Estimated by a model fitted to DFT

We ran ML-estimated r2SCAN+rVV10 on a film of PdSe2(001) on LaYO3(001) and found that its work of separation is 0.65 J/m². When a film of NbP(001) on OsAl2(110) is calculated with ML-estimated r2SCAN+rVV10 (remark: this method failed a lab check: work of separation), the work of separation is 4.33 J/m². When a film of LaTe(100) on BaNbO3(100) is calculated with ML-estimated r2SCAN+rVV10, the work of separation is 1.17 J/m². When a film of ScAlO3(001) on hexagonal CdSe(10-10) is calculated with ML-estimated r2SCAN+rVV10, the work of separation is 0.54 J/m². We ran ML-estimated r2SCAN+rVV10 on Fm-3m NaCl(100) on P-421m BaTe3(001) and found that its work of separation is 0.17 J/m². When Cmcm VB(001) on C2/m Ni3Sn4(001) is calculated with ML-estimated r2SCAN+rVV10, the work of separation is 3.2 J/m². When a film of V(110) on Co-ended FeSi-type CoSi(111) is calculated with ML-estimated r2SCAN+rVV10 (remark: this method has passed no lab check, and failed one on pairs that react), the work of separation is 4.68 J/m². When a film of bcc W(110) on W2C(010) is calculated with ML-estimated r2SCAN+rVV10, the work of separation is 5.7 J/m². We ran ML-estimated r2SCAN+rVV10 on a film of NbAu2(10-10) on Os(0001) and found that its work of separation is 5.36 J/m². When a film of Fe(110) on Ca2Ge(100) is calculated with ML-estimated r2SCAN+rVV10 (remark: this method failed a lab check: work of separation), the work of separation is 1.2 J/m². We ran ML-estimated r2SCAN+rVV10 on a film of DyH2(111) on MnTe(0001) (remark: this method failed a lab check: work of separation) and found that its work of separation is 0.91 J/m². When a film of Mg(10-10) on MgB7(001) is calculated with ML-estimated r2SCAN+rVV10 (remark: this method failed a lab check: work of separation), the work of separation is 2.34 J/m². We ran ML-estimated r2SCAN+rVV10 on a film of Ag(111) on Sr-ended cubic perovskite-type SrMoO3(001) (remark: this method has passed no lab check, and failed one on pairs that react) and found that its work of separation is 1.06 J/m². We ran ML-estimated r2SCAN+rVV10 on a film of Pd(001) on scheelite-type BaWO4(101) (remark: this method failed a lab check: a work of adhesion's change between two substrates) and found that its work of separation is 0.72 J/m². When I4/m Nb5Se4(100) on Pcca BiGaO3(100) is calculated with ML-estimated r2SCAN+rVV10 (remark: this method failed a lab check: work of separation), the work of separation is 0.56 J/m². When Rh(001) on B-ended MgB2(10−14) (aluminium diboride structure) is calculated with ML-estimated r2SCAN+rVV10 (remark: this method has passed no lab check, and failed one on pairs that react), the work of separation is 4.39 J/m².